Estimates, from a fitted model

For each compound: ML-estimated direct gap [eV]; ML-estimated bulk modulus K [GPa]; ML-estimated Young's modulus [GPa]; ML-estimated formation enthalpy [eV/atom]
KLiMnSi4O10 | 5.05, 63, 78, -2.9
K2NiC2 | 2.02, 33.3, 41, 0.02
Bi2ZnS4 | 1.70, 36.8, 50, -0.50
Sn0.6In0.4S | 1.48, 42.0, 49, -0.57
LiH12C12N2Br4 [P-1] | 3.33, 11.1, 12, -0.15
Sr2TaSmO6 | 5.30, 140, 180, -3.4
Cs2AgBiBr0.35I5.65 | 1.90, 18.8, 21, -1.0
ordered Cs0.5Rb0.5Cl | 7.60, 17.1, 22, -2.3
AgTe2Er | 1.33, 46.3, 56, -1.0
Cu3Se4F | 1.07, 54, 43, -0.40
KAl3Sb2Te2 | 1.75, 29.4, 39, -0.56
Sn0.9Ga0.1S | 1.38, 33.7, 45, -0.50
TbTeBr | 2.20, 25.5, 37, -1.8
ZrIr0.99Ru0.01Sb | 1.89, 157, 190, -1.0
Rb2AgBiBr1.9I4.1 | 2.19, 19.3, 20, -1.0
AlC3AsS2Br5 | 3.25, 8.5, 12, -0.29